# Learned estimates of DFT results for possibly hypothetical materials

ML-DFT-HSE06 predicts that Se on the Cd site in Cd6Si2Te3Se4 (R3m, no. 160) (remark: further charges may be stable) has a transition level below conduction band (+1/0) of 1.07 eV.
ML-DFT-HSE06 gives I on Se's site in Te2Se (P63mc) (remark: further charges may be stable) a transition level below conduction band (+1/0) of 0.00 eV.
ML-r2SCAN with HSE06 band edges predicts that I substituting for Se in Mo2RuSe4 (P-1, no. 2) (remark: further charges may be stable) has a transition level below conduction band (+1/0) of 0.04 eV.
ML-DFT-HSE06 gives the O self-interstitial in Sc6Ca3K2Sb2O18 (C2/m, no. 12) (remark: further charges may be stable) a transition level below conduction band (+1/0) of 4.30 eV.
ML-DFT-HSE06 gives an interstitial H atom in Li2W2O7 (lithium ditungstate) (P-1, no. 2) (remark: further charges may be stable) a transition level below conduction band (+1/0) of 1.45 eV.
ML-DFT-HSE06 gives Si substituting for Al in andalusite-type Al2GeO5 (remark: further charges may be stable) a transition level below conduction band (+1/0) of 0.63 eV.
ML-r2SCAN+rVV10 with HSE06 band edges gives N on Ge's site in CdGeAs2 (I-42d) (remark: further charges may be stable) a transition level below conduction band (+1/0) of 0.01 eV.
ML-r2SCAN+rVV10 with HSE06 band edges gives F on Te's site in AlGeTe (P3m1) (remark: further charges may be stable) a transition level below conduction band (+1/0) of 0.84 eV.